* Fm-3m NaF(100) on P63/mmc SrAgP(0001): ML-r2SCAN+rVV10 (remark: this method failed a lab check) W_sep 0.4 J m-2
* AgAlO2(10-10) grown on AlP(100): ML-r2SCAN+rVV10 (remark: this method failed a lab check) W_sep 1.3 J m-2
* NbC(100) grown on Si(110), fit 2: ML-r2SCAN+rVV10 (remark: this method failed a lab check) W_sep 1.7 J m-2
* R-3m KLuS2(10-14) on P42/mnm TiO2(100): ML-r2SCAN+rVV10 (remark: this method failed a lab check) W_sep 0.6 J m-2
* R-3m KTbS2(10-14) on P-4m2 Ga2AsP(100) [zincblende (110)]: ML-r2SCAN+rVV10 (remark: this method failed a lab check) W_sep 0.7 J m-2
* PaN(110) grown on GdGaO3(100): ML-r2SCAN+rVV10 (remark: this method failed a lab check) W_sep 2.5 J m-2
* TiAlN2(001) [rock salt (100)] grown on YBO3(100): ML-r2SCAN+rVV10 (remark: this method failed a lab check) W_sep 1.5 J m-2
* ScGe(111) grown on rhombohedral BaTiO3(11-20): ML-r2SCAN+rVV10 (remark: this method failed a lab check) W_sep 1.5 J m-2